Approximate values from a learned model for possibly hypothetical materials (not first-principles results):

Task: estimate the ML-r2SCAN result for Al15Cr9ReC14 (P4, tetragonal).
Answer: ωp 1.38 eV

Task: estimate the ML-r2SCAN result for the (1 0 -1) face of Mg3Sc3Ga2Au (Pm, monoclinic).
Answer: electron work function 3.48 eV